Machine-learning estimates, not calculations

Q: What does ML-predicted r2SCAN+rVV10 give for orthorhombic InGaN2 (010) [wurtzite (10-10)] with a cubic VN (100) overlayer (remark: this method failed a lab check: work of separation)?
A: The ideal work of separation is 1.77 J m-2.

Q: What does ML-predicted r2SCAN+rVV10 give for orthorhombic ThSe2 (001) with a hexagonal C (0001) overlayer (remark: this method failed a lab check: work of separation)?
A: The ideal work of separation is 0.33 J m-2.

Task: estimate the ML-predicted r2SCAN+rVV10 result for Fm-3m TiC(100) on Pm-3m LaMg(100).
Answer: ideal work of separation 2.19 J m-2

Q: What does ML-predicted r2SCAN+rVV10 give for cubic C (111) with a hexagonal NbSe2 (0001) overlayer (remark: this method failed a lab check: work of separation)?
A: The ideal work of separation is 1.33 J m-2.

Q: What does ML-predicted r2SCAN+rVV10 give for orthorhombic SrSnO3 (001) with an orthorhombic CaZrO3 (100) overlayer?
A: The ideal work of separation is 3.07 J m-2.

Q: What does ML-predicted r2SCAN+rVV10 give for P-6m2 MoP(0001) on P3121 AlPO4(10-10) (remark: this method failed a lab check: work of separation)?
A: The ideal work of separation is 1.19 J m-2.

Q: What does ML-predicted r2SCAN+rVV10 give for an Y (0001)/Si2N2O (010) stack (remark: this method failed its lab check)?
A: The ideal work of separation is 2.87 J m-2.

Task: estimate the ML-predicted r2SCAN+rVV10 result for P4/nmm CuMnAs(001) on I4/mcm Co2B(211).
Answer: ideal work of separation 3.59 J m-2